| Crystal | Space group | Theory | Degree of transport spin polarisation [%] |
|---|---|---|---|
| tetragonal BRuSr | #129 | ML-r2SCAN+rVV10 | -4 |
| Co2SbGa | F-43m | ML-r²SCAN | 59 |
| tetragonal CuPd6Sn2 | #136 | ML-r²SCAN | 19 |
| tetragonal FeMn3S3SeYb2 | #139 | ML-r²SCAN | -6 |
| tetragonal Gd4La2O2Sn3 | #139 | ML-r²SCAN | 28 |
| monoclinic InNiS2 | #9 | ML-r²SCAN | -88 |
| orthorhombic AgCrFePtV4 | #35 | ML-r²SCAN | 5 |
| orthorhombic Cr3Ir5 | #38 | ML-r²SCAN | 8 |
| tetragonal Ce3Ga3In4Mg17 | #129 | ML-r²SCAN | -11 |
| cubic Ba2O6TeV | #225 | ML-r²SCAN | 35 |
| CoHg10Te6Pd4S | R-3 | ML-r²SCAN | 13 |
| orthorhombic GeSi2U2 | #74 | ML-r²SCAN | -48 |